Crystal & Functional & Remark & Electron barrier from the first layer into the second [eV] \\
\hline
KTaO$_{3}$–Ba$_{0.5}$Pb$_{0.5}$HfO$_{3}$ heterointerface, (001) orientation, at the in-plane lattice constant of PrScO$_{3}$ & an ML model of a dielectric-dependent hybrid + spin-orbit coupling & this method failed a lab check & 0.95 \\
La$_{0.5}$Y$_{0.5}$Al$_{0.5}$In$_{0.5}$O$_{3}$–Ba$_{0.5}$Ca$_{0.5}$ZrO$_{3}$ heterointerface, (001) orientation, at the in-plane lattice constant of SrTiO$_{3}$ & an ML model of a dielectric-dependent hybrid + spin-orbit coupling & this method failed a lab check & -1.18 \\
β-AlIn$_{0.5}$Ga$_{0.5}$O$_{3}$–β-Al$_{0.25}$In$_{0.5}$Ga$_{1.25}$O$_{3}$ heterointerface, (010) orientation, at the in-plane lattice constant of β-AlGaO$_{3}$ & an ML model of a dielectric-dependent hybrid + spin-orbit coupling & this method failed a lab check & -0.33 \\
K$_{0.5}$Ag$_{0.5}$NbO$_{3}$–CaHf$_{0.5}$Sn$_{0.5}$O$_{3}$ heterointerface, (001) orientation, at the in-plane lattice constant of NaTa$_{0.25}$Nb$_{0.75}$O$_{3}$ & an ML model of a dielectric-dependent hybrid + spin-orbit coupling & this method failed a lab check & 3.28 \\
BaTiO$_{3}$–KNb$_{0.25}$Sb$_{0.75}$O$_{3}$ heterointerface, (001) orientation, at the in-plane lattice constant of CaTiO$_{3}$ & an ML model of a dielectric-dependent hybrid + spin-orbit coupling & this method failed a lab check & -0.27 \\
LaAl$_{0.5}$Sc$_{0.5}$O$_{3}$–Y$_{0.5}$Bi$_{0.5}$ScO$_{3}$ heterointerface, (001) orientation, at the in-plane lattice constant of KTaO$_{3}$ & an ML model of a dielectric-dependent hybrid + spin-orbit coupling & this method failed a lab check & -1.15 \\
KTaO$_{3}$–K$_{0.5}$Na$_{0.5}$Ta$_{0.5}$Sb$_{0.5}$O$_{3}$ heterointerface, (001) orientation, at the in-plane lattice constant of PbSnO$_{3}$ & an ML model of a dielectric-dependent hybrid + spin-orbit coupling & this method failed a lab check & 0.70 \\
BiAl0.75Ga0.25O3/Sr0.5Ca0.5Hf0.25Sn0.75O3 on SrTiO3(001) & an ML model of a dielectric-dependent hybrid + spin-orbit coupling & this method failed a lab check & 1.49 \\
Sr$_{0.5}$Pb$_{0.5}$Zr$_{0.25}$Ti$_{0.75}$O$_{3}$–BaTiO$_{3}$ heterointerface, (001) orientation, at the in-plane lattice constant of YScO$_{3}$ & an ML model of a dielectric-dependent hybrid + spin-orbit coupling & this method failed a lab check & -0.12 \\
K$_{0.5}$Na$_{0.5}$TaO$_{3}$–Ba$_{0.5}$Sr$_{0.5}$Sn$_{0.75}$Ge$_{0.25}$O$_{3}$ heterointerface, (001) orientation, at the in-plane lattice constant of CaTi$_{0.25}$Hf$_{0.75}$O$_{3}$ & an ML model of a dielectric-dependent hybrid + spin-orbit coupling & this method failed a lab check & -0.57 \\
β-Ga$_{2}$O$_{3}$–β-Al$_{0.5}$In$_{0.5}$GaO$_{3}$ heterointerface, (−201) orientation, at the in-plane lattice constant of β-Ga$_{2}$O$_{3}$ & an ML model of a dielectric-dependent hybrid + spin-orbit coupling & this method failed a lab check & 0.11 \\
Sr0.5Pb0.5SnO3/BaZr0.25Ti0.75O3 on PbSnO3(001) & an ML model of a dielectric-dependent hybrid + spin-orbit coupling & this method failed a lab check & -0.25 \\
NaTa$_{0.25}$Sb$_{0.75}$O$_{3}$–CaZr$_{0.5}$Ti$_{0.5}$O$_{3}$ heterointerface, (001) orientation, at the in-plane lattice constant of BaTiO$_{3}$ & an ML model of a dielectric-dependent hybrid + spin-orbit coupling & this method failed a lab check & 1.39 \\
BaSnO$_{3}$–Sr$_{0.5}$Ca$_{0.5}$SnO$_{3}$ heterointerface, (001) orientation, at the in-plane lattice constant of PbZr$_{0.5}$Hf$_{0.5}$O$_{3}$ & an ML model of a dielectric-dependent hybrid + spin-orbit coupling & this method failed a lab check & 0.83 \\
PbSnO$_{3}$–Ba$_{0.5}$Ca$_{0.5}$HfO$_{3}$ heterointerface, (001) orientation, at the in-plane lattice constant of SrSnO$_{3}$ & an ML model of a dielectric-dependent hybrid + spin-orbit coupling & this method failed a lab check & 2.05 \\
β-(Al$_{0.75}$Ga$_{0.25}$)$_{2}$O$_{3}$–β-(In$_{0.125}$Ga$_{0.875}$)$_{2}$O$_{3}$ heterointerface, (−201) orientation, at the in-plane lattice constant of β-Al$_{1.25}$Ga$_{0.75}$O$_{3}$ & an ML model of a dielectric-dependent hybrid + spin-orbit coupling & this method failed a lab check & -1.45 \\